{"compound": "K(110) on top of YAlO3(001)", "method": "ML-r²SCAN+rVV10 with HSE06 band edges", "φBn [eV]": 2.45}
{"compound": "Fe(110) on top of Sr-terminated SrHfO3(101)", "method": "ML-r²SCAN+rVV10 with HSE06 band edges", "φBn [eV]": 1.97}
{"compound": "W(110) on top of CaMoO4(112)", "method": "ML-r²SCAN+rVV10 with HSE06 band edges", "φBn [eV]": 0.65}
{"compound": "TiN(001) on top of LiCl(110)", "method": "ML-r²SCAN+rVV10 with HSE06 band edges", "φBn [eV]": 2.65}
{"compound": "TiAl(101) on top of NaF(110)", "method": "ML-r²SCAN+rVV10 with HSE06 band edges", "φBn [eV]": 1.87}
{"compound": "Sb(0001) on YAlO3(100) (orthorhombic perovskite structure)", "method": "ML-r²SCAN+rVV10 with HSE06 band edges", "φBn [eV]": 3.80}
{"compound": "Os(0001) on top of Sr-terminated SrZrO3(010)", "method": "ML-r²SCAN+rVV10 with HSE06 band edges", "φBn [eV]": 2.12}
{"compound": "Au(111) on top of ThO2(111)", "method": "ML-r²SCAN+rVV10 with HSE06 band edges", "φBn [eV]": 3.35}
{"compound": "Nb(110) on top of diamond-structured C(111)", "method": "ML-r²SCAN+rVV10 with HSE06 band edges", "φBn [eV]": 4.03}
{"compound": "W(110) on top of MgWO4(010)", "method": "ML-r²SCAN+rVV10 with HSE06 band edges", "φBn [eV]": 0.48}
{"compound": "Pd(111) on top of Ca-terminated CaSnO3(010)", "method": "ML-r²SCAN+rVV10 with HSE06 band edges", "φBn [eV]": 1.22}
{"compound": "La(001) on top of α-cristobalite-structured SiO2(001)", "method": "ML-r²SCAN+rVV10 with HSE06 band edges", "φBn [eV]": 2.37}